# Approximate values from a learned model for known or invented materials (not calculations)

When glassy SiZrBOxNy (Si:Zr:B = 76:13:11, O:N = 62:38) is calculated with ML-r2SCAN (remark: a learned potential made the glass), the ε(0) is 6.9. We ran ML-HSE06 on Ba3SrCu2Te6O18 [C2] and found that its ε∞ is 3.5. When Zn10Te4Se4SO [P2_1/c] is calculated with ML-r2SCAN+rVV10 (remark: without LO-TO splitting), the maximum zone-center phonon frequency (no LO-TO splitting) is 420 cm-1. We ran ML-r2SCAN on Ho3GaO6 [Cmc2_1] (evaluated at temperature T = 300 K) and found that its isotope-pure lattice thermal conductivity (LTC) is 6 W/m·K. When amorphous Mg0.59Al0.27Hf0.14Ox is calculated with ML-r2SCAN+rVV10 (remark: a learned potential made the glass), the mass density (ρ) is 4.3 g cm⁻³. When amorphous SiO2/HfO2 with an oxide layer of 75% Pa and 25% Sm is calculated with ML-r2SCAN (remark: a learned potential made the glass; this method failed a lab check; the HfO2 is largely crystalline), the shift in threshold voltage is -0.20 V. We ran ML-r2SCAN+rVV10 on Bi/La site exchange in LaBi3Te6 [P2_1/m] (charge: 0) and found that its site-exchange energy for two neighboring atoms is 0.2 eV. When a neutral tantalum monovacancy (V_Ta) in Ta12Ge2IrC4 [R-3m] (under tantalum-rich conditions) is calculated with ML-r2SCAN, the defect formation enthalpy ΔHf is 2.5 eV. We ran ML-HSE06 on a (112)-oriented surface of CdSiP2 chalcopyrite (from the bulk band edges) and found that its VBM depth below vacuum is 5.9 eV. When SrPr3InCu3AgPb3 [P3m1] is calculated with ML-r2SCAN, the plasma energy is 1.8 eV. We ran ML-HSE06 on Ba3Mn4Cu4As4S5 [P42/mmc] and found that its predicted bandgap energy is 0.1 eV. We ran ML-r2SCAN+rVV10 on B6P [R-3m] (remark: without LO-TO splitting) and found that its maximum zone-center phonon frequency (no LO-TO splitting) is 1024 cm-1. We ran ML-r2SCAN+rVV10 on Cs2Pt3Te4 [Fmmm] and found that its predicted bandgap energy is 1.0 eV. When hydrogen in an interstitial position (H_i) in LiAsF6 [R-3] is calculated with ML-HSE06 (remark: further charges may be stable), the trap level Et − Ev (1+/0) is 5.8 eV. We ran ML-r2SCAN+rVV10 on Be3Zn2Se4S [C2/c] and found that its r2SCAN-BTE orientationally averaged lattice thermal conductivity at 300 K in the isotopically pure limit is 18 W/m·K. When the Ga0.9375Al0.0625N/In0.125Al0.625Ga0.25N heterojunction, strained to ZnO (10−10) is calculated with ML-HSE06 + spin-orbit coupling (remark: this method failed a lab check), the ΔEc (In0.125Al0.625Ga0.25N relative to Al0.0625Ga0.9375N) is 0.2 eV.